{"compound": "amorphous Si46B27Y17Al10 oxide", "method": "ML-r2SCAN+rVV10", "remark": "a learned potential made the glass", "formation energy [eV per atom]": -3.03}
{"compound": "Sb0.59Ge0.34Ag0.07 glass", "method": "ML-r2SCAN+rVV10", "remark": "a learned potential made the glass", "formation energy [eV per atom]": 0.17}
{"compound": "amorphous C65Si35 at 2.266 g/cm³", "method": "ML-r2SCAN+rVV10", "remark": "a learned potential made the glass", "formation energy [eV per atom]": 0.52}
{"compound": "amorphous Ta78Ti14Hf8 oxide", "method": "ML-r2SCAN+rVV10", "remark": "a learned potential made the glass", "formation energy [eV per atom]": -3.11}